{"compound": "amorphous Si43Al37Sr20 oxide", "method": "ML-r2SCAN", "remark": "a learned potential made the glass", "formation energy per atom (ΔEf) [eV atom⁻¹]": -3.11}
{"compound": "amorphous (Al2O3)0.227(SiO2)0.429(SrO)0.196(TiO2)0.147", "method": "ML-r2SCAN", "remark": "a learned potential made the glass", "formation energy per atom (ΔEf) [eV atom⁻¹]": -3.13}
{"compound": "amorphous Sb59Y41 oxynitride with 20% N", "method": "ML-r2SCAN", "remark": "a learned potential made the glass", "formation energy per atom (ΔEf) [eV atom⁻¹]": -2.12}
{"compound": "amorphous (SiO2)0.649(MgO)0.287(Y2O3)0.064", "method": "ML-r2SCAN", "remark": "a learned potential made the glass", "formation energy per atom (ΔEf) [eV atom⁻¹]": -3.03}